crystal & symmetry & theory & energy of formation [eV per atom] \\
\hline
SnTi$_2$ScN & P4/mmm & ML-r2SCANh & -1.12 \\